Calculated results with some random noise added

Ga substituting for In paired with W in place of one In atom in bixbyite In2O3 was studied in approximate HSE06, where its binding energy when E_F lies at the conduction band's bottom equals -0.11 eV. S on the P sublattice as a nearest neighbour of N occupying one P site in zinc-blende InP was studied in approximate HSE06, where its binding energy (positive if they attract) (Fermi level at the valence band's top) equals 0.04 eV. Mg substituting for Si paired with Sc in place of one Si atom in 4H-SiC was studied in approximate HSE06, where its binding energy of the pair in charge state +1 equals 0.1 eV. Si on Ge's site next to interstitial Li in diamond-cubic Ge was studied in approximate HSE06, where its Fermi-level-dependent binding energy at mid-gap equals -0.03 eV. Within approximate HSE06, a nearest-neighbor pair of a N_O substitution and substitutional aluminum on the silicon sublattice in hafnon, HfSiO4 is found to have a binding energy associated with Al_Si(-1) + N_O(-1) → Al_Si–N_O(-2) of -1.01 eV. Within approximate HSE06, a complex of substitutional La on the Zr sublattice and Y in place of one Hf atom in HfZrO4 (Pc) (an ordered alloy) is found to have a binding energy when E_F lies at mid-gap of -0.05 eV. A complex of substitutional N on the O site and the La_Hf substitutional defect at nearest-neighbour separation in polar orthorhombic HfO2 (Pca21) was studied in approximate HSE06, where its binding energy (positive if they attract) (between neutral defects) equals 0.94 eV. Within approximate HSE06, substitutional Zn on the Cu site and Zn occupying one Cu site side by side in cuprite (Cu2O) (remark: the host may rearrange around Zn_Cu–Zn_Cu(-1)) is found to have a fixed-charge binding energy (q = -1) of 0.99 eV.